These calculated values have been blurred a little, so none is exact

[approximate r2SCAN] polar orthorhombic HfO2, -1 state of diffusing F interstitials: migration barrier (along [1 0 0]) = 1.38 eV